Estimated by a model fitted to DFT

We ran surrogate hybrid DFT (HSE06) on the complex formed by Cd at the Ca position and O at an interstitial site in cubic calcium fluoride (remark: shallow levels aren't counted) and found that its transition level above valence band (0/-1) is 4.09 eV.
When the complex formed by Cd at the W position and Cl at the Se position in 2H-tungsten diselenide is calculated with ML-hybrid DFT (HSE06) (remark: shallow levels aren't counted), the transition level above valence band (+1/0) is 0.02 eV.
We ran ML-hybrid DFT (HSE06) on the complex formed by Li at the Ga position and a Ga self-interstitial in monoclinic gallia (remark: shallow levels aren't counted) and found that its transition level above valence band (+3/+2) is 0.27 eV.
When Au on C's site next to interstitial H in C [Fd-3m] is calculated with estimated hybrid DFT (HSE06) (remark: shallow levels aren't counted), the transition level above valence band (-1/-2) is 3.94 eV.
When the complex formed by Lu at the In position and a vacancy on the In sublattice in monoclinic InGaZnO4 (IGZO) [P2/m] (ordered arrangement of the alloy atoms) is calculated with ML-estimated hybrid DFT (HSE06) (remark: shallow levels aren't counted), the transition level above valence band (0/-2) is 1.35 eV.
When the complex formed by Sn at the Si position and Ni at an interstitial site in 4H-silicon carbide [P6_3mc] is calculated with ML-predicted hybrid DFT (HSE06) (remark: shallow levels aren't counted), the transition level above valence band (+1/0) is 1.04 eV.
We ran surrogate hybrid DFT (HSE06) on the complex formed by Sb at the Sn position and Si at the O position in rutile stannic oxide [P4_2/mnm] (remark: shallow levels aren't counted) and found that its transition level above valence band (+3/+1) is 1.79 eV.
When the complex formed by Ba at the Hf position and La at the Hf position in monoclinic hafnium dioxide is calculated with ML-predicted hybrid DFT (HSE06) (remark: shallow levels aren't counted), the transition level above valence band (-1/-3) is 1.86 eV.
We ran ML-predicted hybrid DFT (HSE06) on the complex formed by Al at the Zr position and an O self-interstitial in m-zirconium oxide (remark: shallow levels aren't counted) and found that its transition level above valence band (0/-1) is 1.52 eV.
When the complex formed by Ge at the Zn position and H at an interstitial site in zinc-blende ZnSe is calculated with surrogate hybrid DFT (HSE06) (remark: shallow levels aren't counted), the transition level above valence band (+3/+1) is 0.5 eV.
When Mg on Mo's site next to Re on Mo's site in 2H-MoS2 [P63/mmc] is calculated with ML-estimated hybrid DFT (HSE06) (remark: shallow levels aren't counted), the transition level above valence band (0/-1) is 0.18 eV.
When the complex formed by Hf at the Si position and Y at the Si position in beta-silicon nitride is calculated with ML-predicted hybrid DFT (HSE06) (remark: shallow levels aren't counted), the transition level above valence band (-1/-2) is 5.02 eV.